formula	symmetry	case	functional	result
MgRh2O4	Pnma	temperature: 300	ML-r2SCAN meta-GGA	isotropic average of the lattice thermal conductivity tensor at 300 K without isotopic disorder (phonon Boltzmann equation, r2SCAN meta-GGA) 5.7 W/m-K
HgMgF5	P-1, no. 2	300 K	ML-r2SCAN+U	isotopically pure κph 2.13 W/m-K
LaGaO3	P63/mmc	temperature: 300	ML-r2SCAN meta-GGA	isotropic average of the lattice thermal conductivity tensor at 300 K without isotopic disorder (phonon Boltzmann equation, r2SCAN meta-GGA) 6.7 W/m-K
Ga3CeLi3Sb2P3	P-3m1, no. 164	-	ML-r2SCAN meta-GGA	isotropic average of the lattice thermal conductivity tensor at 300 K without isotopic disorder (phonon Boltzmann equation, r2SCAN meta-GGA) 5.1 W/m-K
AuNa2Sb	Cmcm, no. 63	temperature: 300	ML-r2SCAN+rVV10	isotropic average of the lattice thermal conductivity tensor at 300 K without isotopic disorder (phonon Boltzmann equation, r2SCAN meta-GGA) 0.97 W/m-K
SnPbO3	R-3, no. 148	-	ML-r2SCAN+rVV10	isotropic average of the lattice thermal conductivity tensor at 300 K without isotopic disorder (phonon Boltzmann equation, r2SCAN meta-GGA) 9.1 W/m-K
ZnSrPF	P4/nmm, no. 129	300 K	ML-r2SCAN meta-GGA	isotopically pure κph 6.0 W/m-K
AuAg3In4Zn6S14	P1, no. 1	temperature: 300	ML-r2SCAN meta-GGA	isotropic average of the lattice thermal conductivity tensor at 300 K without isotopic disorder (phonon Boltzmann equation, r2SCAN meta-GGA) 0.85 W/m-K